Pd6Ni3Se2SO18 (C2/m) was studied in ML-r2SCAN+U, where its single-crystal elastic constant C66 equals 51.9 GPa.
Within ML-r2SCAN meta-GGA, Pt5Hf (Cmmm) is found to have a single-crystal elastic constant C66 of 110.7 GPa.
Within ML-r2SCAN+rVV10, InLaSeS2 (P2_1/m) is found to have a single-crystal elastic constant C66 of 25.0 GPa.
Within ML-r2SCAN meta-GGA, Bi3O4F (C2/c) is found to have a single-crystal elastic constant C66 of 17.8 GPa.
Within ML-r2SCAN+U, Ta3FeP2W2O19 (P-1) is found to have a single-crystal elastic constant C66 of 55.9 GPa.
CeLiAs3PO12 (C2/c) was studied in ML-r2SCAN meta-GGA, where its single-crystal elastic constant C66 equals 32.9 GPa.
Ca3Rh (Cmcm) was studied in ML-r2SCAN meta-GGA, where its single-crystal elastic constant C66 equals 17.9 GPa.
Ir4CrZr3 (Cmmm) was studied in ML-r2SCAN meta-GGA, where its single-crystal elastic constant C66 equals 94.8 GPa.
TiDy3C3 (Pmma) was studied in ML-r2SCAN+rVV10, where its single-crystal elastic constant C66 equals 71.8 GPa.
Within ML-r2SCAN meta-GGA, Cu3Fe2Se5 (P4_2/mnm) is found to have a single-crystal elastic constant C66 of 19.8 GPa.
Al2CuLa (Cmcm) was studied in ML-r2SCAN meta-GGA, where its single-crystal elastic constant C66 equals 45.4 GPa.
Within ML-r2SCAN meta-GGA, In6Pd5Rh (Cmmm) is found to have a single-crystal elastic constant C66 of 19.7 GPa.
IrCuP4 (P2/m) was studied in ML-r2SCAN meta-GGA, where its single-crystal elastic constant C66 equals 112.3 GPa.
Within ML-r2SCAN+rVV10, Sr3Se2S (Immm) is found to have a single-crystal elastic constant C66 of 26.0 GPa.
Within ML-r2SCAN meta-GGA, PdZnCu2Se4 (I-4) is found to have a single-crystal elastic constant C66 of 20.5 GPa.
Within ML-r2SCAN+U, BeVO(TeO3)2 (P21/c) is found to have a single-crystal elastic constant C66 of 35.1 GPa.
Within ML-r2SCAN meta-GGA, Sn2Ag2Ba2B (Ima2) is found to have a single-crystal elastic constant C66 of 19.6 GPa.
CoMnZn2Ge2 (Ibam) was studied in ML-r2SCAN meta-GGA, where its single-crystal elastic constant C66 equals 49.6 GPa.
Rh5LaAs2 (Immm) was studied in ML-r2SCAN meta-GGA, where its single-crystal elastic constant C66 equals 70.1 GPa.
AlAu4Y5 (P4/mmm) was studied in ML-r2SCAN meta-GGA, where its single-crystal elastic constant C66 equals 40.3 GPa.
Rh6MnMo (P4/mmm) was studied in ML-r2SCAN meta-GGA, where its single-crystal elastic constant C66 equals 140.2 GPa.
Se9H9ClO3 (P2_1) was studied in ML-r2SCAN+rVV10, where its single-crystal elastic constant C66 equals 7.0 GPa.
CaPd6Cr (P4/mmm) was studied in ML-r2SCAN meta-GGA, where its single-crystal elastic constant C66 equals 65.3 GPa.
HfGaFe6 (P4/mmm) was studied in ML-r2SCAN meta-GGA, where its single-crystal elastic constant C66 equals 91.0 GPa.
La2PdSn4 (Amm2) was studied in ML-r2SCAN meta-GGA, where its single-crystal elastic constant C66 equals 41.2 GPa.
Mg2RuO6 (Cm) was studied in ML-r2SCAN+U, where its single-crystal elastic constant C66 equals 37.3 GPa.
Eu4SbTe2S (P2/m) was studied in ML-r2SCAN+rVV10, where its single-crystal elastic constant C66 equals 30.8 GPa.
Zn5Mg10Te3S12 (I-42d) was studied in ML-r2SCAN meta-GGA, where its single-crystal elastic constant C66 equals 17.1 GPa.
Within ML-r2SCAN meta-GGA, Al4IrNiHf2 (Amm2) is found to have a single-crystal elastic constant C66 of 132.5 GPa.
Pt3Pd3GaTa (Cm) was studied in ML-r2SCAN meta-GGA, where its single-crystal elastic constant C66 equals 92.9 GPa.
Within ML-r2SCAN meta-GGA, MgAg5Y6 (Cmmm) is found to have a single-crystal elastic constant C66 of 23.7 GPa.
Within ML-r2SCAN meta-GGA, Rh4MgY5 (P4/mmm) is found to have a single-crystal elastic constant C66 of 32.3 GPa.